Surrogate-model predictions

wurtzite GaN, Mn on Ga's site next to interstitial K by ML-HSE06 => energy lowering upon pairing, Mn_Ga(0) + K_i(+1) → Mn_Ga–K_i(+1) 0.31 eV
zinc-blende CdTe [F-43m], N_Te-V_Cd pair by surrogate HSE06 => energy gain upon N_Te(-1) + v_Cd(-2) → N_Te–v_Cd(-3) -0.7 eV